All results below come from a machine-learned surrogate that estimates what the named method would give; none is a calculation or measurement. Some random noise has been added.

If you need the energy of segregation (dopant at the optimal interface site minus dopant in the semiconductor) for B occupying one Si site in the interfacial region of ScSb (relaxed from COD 1527139)/Si(001) (remark: an idealized interface), estimated r2SCAN gives -1.0 eV.
The estimated r2SCAN result for the interface segregation energy (lowest-energy interface site minus semiconductor bulk site) of Sn on a host lattice site at the interface of SiGe(110) with an overlayer of W (remark: an idealized interface) is 0.0 eV.
The estimated r2SCAN prediction for the interface segregation energy (lowest-energy interface site minus semiconductor bulk site) of P on a host lattice site at the interface of amorphous Tm0.7Al0.3O0.91N0.39 on SiGe3(001) (remark: an idealized interface; a learned potential made the glass) is about -0.84 eV.
For a single W interstitial at the SiGe(110) face beneath a layer of Fe3Si (remark: an idealized interface), we find the estimated r2SCAN segregation energy (minimum dopant energy over interface sites minus its energy within the semiconductor) to be about -4.0 eV.
For reference, the estimated r2SCAN segregation energy for an interface between Ga and Si(001) containing Mg at a site normally held by Si (remark: an idealized interface) is about -2.5 eV.
According to estimated r2SCAN, the minimum segregation energy (interface minus semiconductor interior, at the most favourable site) for an extra Cu atom between lattice sites located at the Si(001)/ScNi boundary (remark: an idealized interface) equals -2.6 eV.
The value we adopt for the estimated r2SCAN segregation energy (dopant energy at the best interface site minus that inside the semiconductor) of an interface between Ta5Si3 (relaxed from COD 1528331) and SiGe(001) containing a substitutional Zn atom (remark: an idealized interface) is -1.14 eV.
For interstitial Ru at the buried interface of Ta2Ni-covered Ge(001) (remark: an idealized interface), we find the estimated r2SCAN solute segregation energy (energy with the dopant at its preferred interface site less that with it in the semiconductor) to be about -3.0 eV.
The estimated r2SCAN prediction for the segregation energy (best interface site versus semiconductor bulk, negative values favour pile-up) of B at a site normally held by Si at the SiGe(110) face beneath a layer of V3Ge (remark: an idealized interface) is -0.6 eV.
This section concerns the VNi3/Si(110) interface with O at an interstitial site (remark: an idealized interface), whose interface segregation energy (lowest-energy interface site minus semiconductor bulk site) in estimated r2SCAN is -0.8 eV.
Within estimated r2SCAN, the interfacial segregation energy for the Mo_i defect at the interface of Si(111) with an overlayer of Rh2Si (remark: an idealized interface) comes to about -2.00 eV.
